# Properties predicted by machine learning for possibly hypothetical materials (not first-principles results)

wurtz-stannite Li2CdSnS4(010) surface was studied in ML-r2SCAN meta-GGA, where its ionization energy equals 6.33 eV.
Within ML-r2SCAN meta-GGA, SrIn12O19(10-10) surface in P6_3mc is found to have an ionization energy of 5.64 eV.
Within ML-r2SCAN meta-GGA, Cs2KU2Si4O14(10-2) surface in P2/m is found to have an ionization energy of 2.88 eV.
Within ML-r²SCAN+rVV10, RbTlY2S4(0001) surface in P-6m2 is found to have an ionization energy of 2.76 eV.
Gd2Co5Cu3N4O6(101) surface in Imm2 was studied in ML-r2SCAN meta-GGA, where its ionization energy equals 4.46 eV.
Zr2GeO6(011) surface in P2_1/c was studied in ML-r2SCAN meta-GGA, where its ionization energy equals 7.21 eV.
The (10-2) surface of La2PrMoO6Cl3 in P21/m was studied in ML-r²SCAN+rVV10 (remark: 4f levels left out), where its ionization energy equals 7.11 eV.
The (11-1) face of AlNbO4 (aluminium niobate) in P2/c was studied in ML-r2SCAN meta-GGA, where its ionization energy equals 7.55 eV.
Cs4Hf5O12(0001) surface in P-3m1 was studied in ML-r²SCAN+rVV10, where its ionization energy equals 4.01 eV.
The (001) face of CuGeO3 (copper metagermanate) in Pmmn was studied in ML-r²SCAN+U+rVV10, where its ionization energy equals 7.42 eV.
KCaTaO4(100) surface in C2/m was studied in ML-r²SCAN+rVV10, where its ionization energy equals 4.70 eV.
TlAgZn2Se4(103) surface in I-42m was studied in ML-r²SCAN+rVV10, where its ionization energy equals 5.61 eV.